Machine-learning estimates, not calculations

ML-r2SCAN predicts that diffusion of interstitial Ga in anatase TiO2 (1+ charge state) has a migration barrier of 0.9 eV.
ML-predicted HSE06 gives Ga on O's site next to Re on Al's site in α-Al2O3 in R-3c a pairing energy ((Ga_O-Re_Al)^-3 from Ga_O^-2 + Re_Al^-1, energy released on pairing) of 1.12 eV.